Machine-learning estimates for known or invented materials.

[ML-r2SCAN with HSE06 band edges] orthorhombic SrCa₂Au₂SeO₅ in Pbcn, Br_O, Δμ at the growth limit of lowest defect ΔH_f (remark: further charges may be stable): ΔH_f (E_F = E_VBM + E_g/2) = 2.6 eV
[ML-DFT-r2SCAN] orthorhombic SrMg₂Cu in Cmcm: shear modulus of elasticity = 19 GPa
[ML-r2SCAN+rVV10] monoclinic Tl₂CaTa₂O₇ in Cm: electron effective mass m* = 0.5 m₀
[ML-DFT-r2SCAN] Sr5InAl8 in R-3m: estimated bandgap = 0.0 eV